Surrogate-model predictions

{"formula": "Imm2 Cu2SnTe3(121) on P-3m1 CaMg2Sb2(10-11)", "xc": "surrogate r2SCAN+rVV10", "remark": "this method failed a lab check: work of separation", "work of separation [J/m²]": 0.59}
{"formula": "Ta2C(0001) deposited on PtSe2(0001)", "xc": "surrogate r2SCAN+rVV10", "work of separation [J/m²]": 2.46}
{"formula": "SrMoO4(001) deposited on KH(100)", "xc": "surrogate r2SCAN+rVV10", "work of separation [J/m²]": 0.52}
{"formula": "Pb(100) deposited on Ra(100)", "xc": "surrogate r2SCAN+rVV10", "work of separation [J/m²]": 1.18}
{"formula": "SrTiO3(110) deposited on LiZnP(110)", "xc": "surrogate r2SCAN+rVV10", "work of separation [J/m²]": 1.35}
{"formula": "C2 Ni5Ge3(100) on F-43m InSb(100)", "xc": "surrogate r2SCAN+rVV10", "remark": "this method failed a lab check: work of separation", "work of separation [J/m²]": 2.24}
{"formula": "P-3m1 ZrTe2(0001) on Pm-3m PrHg(111)", "xc": "surrogate r2SCAN+rVV10", "work of separation [J/m²]": 1.41}
{"formula": "TiAl(101) on a wurtzite-type AlN(10−10) substrate", "xc": "surrogate r2SCAN+rVV10", "remark": "this method failed its lab check", "work of separation [J/m²]": 2.96}
{"formula": "CoAl(110) on a fluorite-type CoSi2(110) substrate", "xc": "surrogate r2SCAN+rVV10", "remark": "this method has passed no lab check, and failed one on pairs that react", "work of separation [J/m²]": 3.78}
{"formula": "I4/mmm WSi2(001) on Pm-3m Pd3Sn(110)", "xc": "surrogate r2SCAN+rVV10", "work of separation [J/m²]": 4.03}
{"formula": "V3B2(100) deposited on AgAuF4(101)", "xc": "surrogate r2SCAN+rVV10", "remark": "this method failed a lab check: work of separation", "work of separation [J/m²]": 3.88}
{"formula": "Ni3S2(10-11) deposited on Co2MnAl(111)", "xc": "surrogate r2SCAN+rVV10", "work of separation [J/m²]": 3.07}
{"formula": "Ir(100) deposited on NdMg2(100)", "xc": "surrogate r2SCAN+rVV10", "work of separation [J/m²]": 4.38}
{"formula": "RuO2(110) deposited on In4Te3(010)", "xc": "surrogate r2SCAN+rVV10", "remark": "this method failed a lab check: work of separation", "work of separation [J/m²]": 0.65}
{"formula": "cubic TaN(100) deposited on NiSb2(101)", "xc": "surrogate r2SCAN+rVV10", "work of separation [J/m²]": 1.71}
{"formula": "Nb5Ge3(211) deposited on YOF(01-12)", "xc": "surrogate r2SCAN+rVV10", "remark": "this method failed a lab check: work of separation", "work of separation [J/m²]": 1.32}
{"formula": "Li(110) on a zircon-type HfSiO4(100) substrate", "xc": "surrogate r2SCAN+rVV10", "remark": "this method failed a lab check: a work of adhesion's change between two substrates", "work of separation [J/m²]": 1.15}
{"formula": "P63/mcm Ti5Si3(10-10) on P4/nmm WO3(001)", "xc": "surrogate r2SCAN+rVV10", "remark": "this method failed a lab check: work of separation", "work of separation [J/m²]": 2.61}
{"formula": "Ta(110) on Ca-ended CaTiO3(010) (orthorhombic perovskite structure)", "xc": "surrogate r2SCAN+rVV10", "remark": "this method failed a lab check: a work of adhesion's change between two substrates", "work of separation [J/m²]": 1.69}
{"formula": "Nb2Se(001) deposited on InGaZnO4(11-20)", "xc": "surrogate r2SCAN+rVV10", "remark": "this method failed a lab check: work of separation", "work of separation [J/m²]": 1.19}
{"formula": "hexagonal La(0001) deposited on Co2MnGa(110)", "xc": "surrogate r2SCAN+rVV10", "work of separation [J/m²]": 2.99}
{"formula": "Fm-3m MgO(100) on Fm-3m Rb2O(100)", "xc": "surrogate r2SCAN+rVV10", "work of separation [J/m²]": 0.21}
{"formula": "P6/mmm ZrB2(11-20) on I41md TaAs(001)", "xc": "surrogate r2SCAN+rVV10", "work of separation [J/m²]": 4.99}
{"formula": "Fd-3m ScNi2(111) on P41212 SiO2(101)", "xc": "surrogate r2SCAN+rVV10", "remark": "this method failed a lab check: work of separation", "work of separation [J/m²]": 3.52}